Surrogate-model predictions

| formula | symmetry | system | functional | result |
|---|---|---|---|---|
| TiO2 | P42/mnm | Sb migration by the interstitial mechanism, rutile, charge +1 | ML-predicted r2SCAN | migration barrier 1.16 eV |
| hafnon, HfSiO4 | - | nearest-neighbor pair of an extra, interstitial Fe atom and Ag replacing a Hf atom | ML-HSE06 | energy lowering upon pairing, Ag_Hf(-2) + Fe_i(+2) → Ag_Hf–Fe_i(0) 3.38 eV |
| 4H-SiC | - | S_Si-Ni_i complex | surrogate HSE06 | binding energy when E_F lies at mid-gap 0.45 eV |
| wurtzite GaN | P63mc | Zr substituting for Ga beside C at a Ga site | ML-predicted HSE06 | pair binding energy (C_Ga(+1) + Zr_Ga(+1) + 2 e⁻ → C_Ga–Zr_Ga(0)) 0.79 eV |